Estimated by a model fitted to DFT

hexagonal Ta2GaC (0001)/tetragonal titanium diantimonide (112) interface by ML-predicted r²SCAN+rVV10 -> work of separation W_sep 3.67 J/m²
cubic sodium (110)/cubic lithium (110) interface by ML-predicted r²SCAN+rVV10 -> work of separation W_sep 0.66 J/m²
Ce(001) on LaScO3(010) (orthorhombic perovskite structure) by ML-predicted r²SCAN+rVV10 (remark: this method failed a lab check: a work of adhesion's change between two substrates) -> work of separation W_sep 2.23 J/m²
Fm-3m SrSe(100) on F-43m InAs(100) by ML-predicted r²SCAN+rVV10 -> work of separation W_sep 0.7 J/m²
trigonal SrMg2N2 (0001)/monoclinic barium bismuthate (001) interface by ML-predicted r²SCAN+rVV10 -> work of separation W_sep 1.3 J/m²
tetragonal Zr3Si (100)/cubic zirconium carbide (100) interface by ML-predicted r²SCAN+rVV10 -> work of separation W_sep 2.71 J/m²
orthorhombic dinickel germanide (001)/orthorhombic SrSi6N8 (010) interface by ML-predicted r²SCAN+rVV10 (remark: this method failed a lab check: work of separation) -> work of separation W_sep 2.68 J/m²
hexagonal LaGa2 (10-11)/cubic tantalum nitride (100) interface by ML-predicted r²SCAN+rVV10 -> work of separation W_sep 1.65 J/m²
cubic molybdenum (110)/hexagonal osmium (0001) interface by ML-predicted r²SCAN+rVV10 -> work of separation W_sep 6.02 J/m²
orthorhombic chromium tetraboride (101)/tetragonal Gd2BiO2 (001) interface by ML-predicted r²SCAN+rVV10 -> work of separation W_sep 2.87 J/m²
hexagonal Zr5Si3 (10-10)/orthorhombic SRO (100) interface by ML-predicted r²SCAN+rVV10 -> work of separation W_sep 3.95 J/m²
tetragonal Hf2Ge (101)/tetragonal zirconium silicate (110) interface by ML-predicted r²SCAN+rVV10 (remark: this method failed a lab check: work of separation) -> work of separation W_sep 1.34 J/m²